Neural-network predictions for materials that may not exist.

## monolayer WSi2N4 on Td-MoTe2
ML-r2SCAN+rVV10 results
unrelaxed work of separation: 0.27 J/m²

## strontium iron oxide SrFe2O4 (P21, monoclinic), (001) surface
ML-r2SCAN results
ionization energy: 4.73 eV

## Tl4TiO4 (Pnma), interstitial O, in the growth that favours it most
ML-r2SCAN with HSE06 band edges results
remark: further charges may be stable
formation energy with Fermi level in mid gap: 1.10 eV

## MgSb2Rh2CuAl2 (P-4m2, tetragonal)
ML-r2SCAN results
plasma frequency: 4.78 eV

## SiAs (P-6m2, hexagonal), single As ↔ Si site swap, charge: 0
ML-r2SCAN results
energy to exchange two nearby atoms: 1.06 eV

## Ba2Co(OH)6 (P21/c)
ML-r2SCAN+U results
remark: without LO-TO splitting
highest zone-center phonon: 3775 cm⁻¹

## Pnma Ni2Ge(101) on P63/mmc BN(0001)
ML-r2SCAN+rVV10 results
remark: this method failed a lab check
work of separation: 0.45 J/m²

## Ag2MgSiSe3S (Pc, monoclinic)
ML-r2SCAN results
bulk modulus: 52 GPa

## GeSb4Te7 (P-3m1, trigonal), V_Ge migration, ion charge: 2, path: the easiest
ML-HSE06 on a learned potential's paths results
migration barrier: 1.59 eV

## La7ScSb2 (C2/m), (001) surface
ML-r2SCAN results
work function: 2.83 eV

## potassium calcium vanadium oxide KCaVO4 (Pnma, orthorhombic), (001) surface
an ML model of the study of adsorption in HSE06+D4 (starting from r2SCAN's structures) results
adsorption energy of H2O by HSE06+D4: -0.99 eV

## silver tantalum selenide Ag3TaSe4 (C2/c, monoclinic)
ML-r2SCAN+rVV10 results
predicted band gap: 1.57 eV